Rough figures, taken from calculations and perturbed at random.

The predicted top of the highest hop in which the guest moves for diffusion of the F_O-V_O complex in zircon-type ZrSiO4 (No. 141, 1+ charge state) (remark: At the highest saddle the closed shell isn't the lowest electronic state), using approximate DFT-HSE06, is 3.91 eV.
For the top of the highest hop in which the guest moves of diffusion of the N_P-V_P complex in InP (1+ charge state), approximate DFT-r2SCAN yields about 2.45 eV.
Evaluating the top of the highest hop in which the guest moves for diffusion of the Cr_Ta-V_Ta complex in WC-type TaN (No. 187) with approximate DFT-r2SCAN gives 2.44 eV.
At the approximate DFT-r2SCAN level, the top of the highest hop in which the guest moves for diffusion of the Cu_Ti-V_Ti complex in TiN is 0.01 eV.
If you need the top of the highest hop in which the guest moves for Ag migration by the vacancy mechanism in NiSi2 (Fm-3m, fluorite-type, on Ni's site, paired with a vacancy of Ni) (remark: In r2SCAN the search met a form with two or more host atoms on other elements' sites, 3.2 eV under the path's top), approximate DFT-r2SCAN gives 3.55 eV.
The approximate DFT-r2SCAN functional places the top of the highest hop in which the guest moves for La migration by the vacancy mechanism in Y2O3 (Ia-3, bixbyite, on Y's site, paired with a vacancy of Y, charge -3) at about 1.9 eV.
For diffusion of the Cl_Te-V_Te complex in ZnTe (3+ charge state) (remark: The guest and the vacancy have formal charges of one sign, so they may repel, and be kept together only by the definition; The lowest form's or the saddle's largest moves, in the smaller cell and then in HSE06, add up to over 0.8 Å, so HSE06's value is less sure), we find the approximate DFT-r2SCAN top of the highest hop in which the guest moves to be 0.23 eV.
